| Formula | Method | Remark | Effective work function (EWF) [eV] |
|---|---|---|---|
| Mo₃W–a-HfO₂ interface | ML-r²SCAN | a learned potential made the glass; this method failed a lab check | 3.83 |
| crystalline ReTa on amorphous HfO2 | ML-r²SCAN | a learned potential made the glass; this method failed a lab check | 3.95 |